Estimated by a model fitted to DFT

formula, system, functional, remark, (0/-1) level measured from the valence band maximum [eV]
cubic diamond (C), B atom occupying a C site paired with a Co_i interstitial, estimated HSE06, shallow levels aren't counted, 5.14